amorphous gallium-germanium-arsenic-selenium (23 at.% Ga, 17 at.% Ge, 34 at.% As and 26 at.% Se) was studied in ML-r2SCAN+D3 (remark: a learned potential made the glass), where its formation energy equals -0.23 eV/atom.
a-Si-Al-O (cation ratio Si:Al = 54:46) was studied in ML-r2SCAN (remark: a learned potential made the glass), where its formation energy equals -2.99 eV/atom.
amorphous gallium-silicon-tellurium (36 at.% Ga, 22 at.% Si and 42 at.% Te) was studied in ML-r2SCAN+D3 (remark: a learned potential made the glass), where its formation energy equals -0.17 eV/atom.
amorphous Ta51Si49 oxynitride with 39% N was studied in ML-r2SCAN (remark: a learned potential made the glass), where its formation energy equals -2.08 eV/atom.
Within ML-r2SCAN+D3, amorphous silicon-arsenic-selenium (13 at.% Si, 6 at.% As and 81 at.% Se) (remark: a learned potential made the glass) is found to have a formation energy of -0.11 eV/atom.
Within ML-r2SCAN+D3, amorphous germanium-selenium (36 at.% Ge and 64 at.% Se) (remark: a learned potential made the glass) is found to have a formation energy of -0.17 eV/atom.
a-Ga20.4La17Sc5.1O44.8N12.6 was studied in ML-r2SCAN (remark: a learned potential made the glass), where its formation energy equals -2.51 eV/atom.
Within ML-r2SCAN, a-Si-Al-Ti-O (cation ratio Si:Al:Ti = 54:23:23) (remark: a learned potential made the glass) is found to have a formation energy of -2.98 eV/atom.
amorphous Mg73Si20Ti7 oxide was studied in ML-r2SCAN (remark: a learned potential made the glass), where its formation energy equals -2.92 eV/atom.
Within ML-r2SCAN, amorphous Ge56Ta30Al14 oxynitride with 37% N (remark: a learned potential made the glass) is found to have a formation energy of -1.83 eV/atom.
Within ML-r2SCAN, a-Al-Ta-Sc-O (cation ratio Al:Ta:Sc = 42:38:20) (remark: a learned potential made the glass) is found to have a formation energy of -3.14 eV/atom.
Within ML-r2SCAN+D3, amorphous silicon-arsenic-antimony-selenium-sulfur (11 at.% Si, 5 at.% As, 17 at.% Sb, 48 at.% Se and 19 at.% S) (remark: a learned potential made the glass) is found to have a formation energy of -0.26 eV/atom.
amorphous Ge36Ga35Se29 was studied in ML-r2SCAN+D3 (remark: a learned potential made the glass), where its formation energy equals -0.30 eV/atom.
Within ML-r2SCAN, a-Al-Si-Y-O (cation ratio Al:Si:Y = 53:32:15) (remark: a learned potential made the glass) is found to have a formation energy of -3.16 eV/atom.
amorphous Sb10Ge10Se57Te23 was studied in ML-r2SCAN+D3 (remark: a learned potential made the glass), where its formation energy equals -0.05 eV/atom.
Within ML-r2SCAN+D3, amorphous silicon-selenium (31 at.% Si and 69 at.% Se) (remark: a learned potential made the glass) is found to have a formation energy of -0.37 eV/atom.
Within ML-r2SCAN, amorphous Al47Si44Sr9 oxide (remark: a learned potential made the glass) is found to have a formation energy of -3.06 eV/atom.
Within ML-r2SCAN, a-Al-Mg-La-Si-O (cation ratio Al:Mg:La:Si = 52:25:12:11) (remark: a learned potential made the glass) is found to have a formation energy of -3.14 eV/atom.
amorphous Y43Se39La18 oxynitride with 34% N was studied in ML-r2SCAN (remark: a learned potential made the glass), where its formation energy equals -2.33 eV/atom.
Within ML-r2SCAN+D3, amorphous germanium-silicon-arsenic (25 at.% Ge, 38 at.% Si and 37 at.% As) (remark: a learned potential made the glass) is found to have a formation energy of -0.22 eV/atom.
Within ML-r2SCAN, amorphous Se63Al19La15Mg3 oxide (remark: a learned potential made the glass) is found to have a formation energy of -2.12 eV/atom.
Within ML-r2SCAN+D3, amorphous S27Si4Te69 (remark: a learned potential made the glass) is found to have a formation energy of 0.04 eV/atom.
amorphous arsenic-selenium (22 at.% As and 78 at.% Se) was studied in ML-r2SCAN+D3 (remark: a learned potential made the glass), where its formation energy equals 0.04 eV/atom.
Within ML-r2SCAN, amorphous Ge59Y41 oxynitride with 37% N (remark: a learned potential made the glass) is found to have a formation energy of -2.11 eV/atom.
amorphous gallium-silicon-tellurium (12 at.% Ga, 18 at.% Si and 70 at.% Te) was studied in ML-r2SCAN+D3 (remark: a learned potential made the glass), where its formation energy equals -0.05 eV/atom.
Within ML-r2SCAN, a-Si-Y-O (cation ratio Si:Y = 53:47) (remark: a learned potential made the glass) is found to have a formation energy of -3.34 eV/atom.
a-Si32.7Mg4.5O49N13.8 was studied in ML-r2SCAN (remark: a learned potential made the glass), where its formation energy equals -2.42 eV/atom.
Within ML-r2SCAN+D3, amorphous germanium-antimony (68 at.% Ge and 32 at.% Sb) (remark: a learned potential made the glass) is found to have a formation energy of -0.04 eV/atom.
a-Mg-Y-Ta-Si-O (cation ratio Mg:Y:Ta:Si = 65:19:9:7) was studied in ML-r2SCAN (remark: a learned potential made the glass), where its formation energy equals -3.05 eV/atom.
Within ML-r2SCAN, amorphous Al54Si33Mg13 oxide (remark: a learned potential made the glass) is found to have a formation energy of -3.03 eV/atom.
a-Si-Y-O (cation ratio Si:Y = 70:30) was studied in ML-r2SCAN (remark: a learned potential made the glass), where its formation energy equals -3.17 eV/atom.
Within ML-r2SCAN, amorphous Si72Ti28 oxide (remark: a learned potential made the glass) is found to have a formation energy of -2.94 eV/atom.